# Predictions of a model fitted to DFT (not simulated directly)

PtS [P42/m], interstitial Cu | ML-r2SCAN with HSE06 band edges (remark: further charges may be stable) | transition level above valence band (+1/0) 1.21 eV
In4CaS5 [No. 44], neutral missing In atom, In-rich | ML-r2SCAN+rVV10 | formation energy 1.69 eV
Fm-3m NaCl(100) on P43212 ZnP2(001) | ML-r2SCAN+rVV10 (remark: this method failed a lab check) | work of separation 0.31 J/m²
InPd3Cu3 [No. 8] | ML-DFT-r2SCAN | phonon-limited resistivity at 300 K 4.23 μΩ cm
Hg0.125Zn0.875S0.5625Te0.4375/In0.6875Al0.3125As0.75Sb0.25 on InP(001) | ML-HSE06 with spin–orbit coupling (remark: this method failed a lab check) | hole barrier from the first layer into the second -0.64 eV
amorphous silicon magnesium oxynitride (Si0.63Mg0.37O1.011N0.413) | ML-DFT-HSE06 (remark: a learned potential made the glass) | estimated gap with tail states 4.34 eV
KTa3O8 [P21/c] | ML-DFT-r2SCAN | hole mass 7.5 m_e
interface between cobalt(0001) and tantalum pentoxide (110) | ML-r2SCAN+rVV10 with HSE06 band edges | electron barrier 1.75 eV